Predictions of a model fitted to DFT (not first-principles results):

When a-BaSb (atomic ratio Ba:Sb = 38:62) is calculated with ML-r2SCAN+rVV10 (remark: a learned potential made the glass), the mass density (ρ) is 5.54 g cm⁻³.